{"formula": "La4PSe3", "sg": "R-3m", "xc": "ML-r²SCAN+rVV10", "plasma energy ħω_p [eV]": 4.16}